| compound | space group | theory | E(next same-spin CB) − E(lowest CB) [eV] |
|---|---|---|---|
| CrRbTe$_2$ | R3m | ML-r2SCAN+rVV10 | 0.62 |
| BaMn$_2$O$_4$Sr | Pmmn | ML-r2SCAN+U | 0.53 |
| CuF$_7$Rb$_3$ | P4/mbm | ML-r2SCAN+U | 0.00 |
| TlNiCo3O8 | C2/m | ML-r2SCAN+U | 0.29 |
| Ni5V(AsO4)6 | R3 | ML-r2SCAN+U | 0.05 |
| CoCsF$_4$Rb | P2$_1$/m | ML-r2SCAN+U+rVV10 | 0.02 |
| NpO$_6$RbSn | C2/m | ML-DFT-r2SCAN | 0.04 |
| Ba$_2$Na$_2$NpO$_6$ | P4/mmm | ML-DFT-r2SCAN | 0.03 |
| Ga$_2$IrO$_{24}$P$_6$V$_3$ | P1 | ML-r2SCAN+U | 0.04 |
| GdY3FeAg2O10 | Ccce | ML-r2SCAN+U | 0.12 |
| Al$_3$CoFeO$_{10}$Sr$_3$ | Pca2$_1$ | ML-r2SCAN+U | 0.03 |
| Mo$_8$O$_{43}$Sr$_{24}$ | P1 | ML-DFT-r2SCAN | 0.02 |
| Br$_4$GdI$_8$K$_6$Lu | P4/nmm | ML-r2SCAN+rVV10 | 0.01 |
| MnO$_2$Sr | P4/mmm | ML-r2SCAN+U | 1.17 |
| Na$_3$NpS$_2$Tb$_2$Te$_4$ | Cm | ML-DFT-r2SCAN | 0.17 |
| NiO$_3$Zr | R3c | ML-r2SCAN+U | 0.02 |
| CrInO$_6$S | P1 | ML-r2SCAN+U | 0.37 |
| MnO$_{12}$P$_4$ | P1 | ML-r2SCAN+U | 0.05 |
| Br$_6$CoGa$_2$I$_2$ | C2/m | ML-r2SCAN+U+rVV10 | 0.21 |
| O$_{24}$S$_7$V$_4$ | P$\bar{1}$ | ML-r2SCAN+U | 0.02 |
| O$_7$Sr$_3$TiV | I4mm | ML-r2SCAN+U | 0.06 |
| TiV(MnO4)2 | P1 | ML-r2SCAN+U | 0.19 |
| AgCl$_8$Cu$_2$Rb$_3$ | C2/m | ML-r2SCAN+rVV10 | 0.35 |
| AgCuO2F2 | P21/m | ML-r2SCAN+U | 0.04 |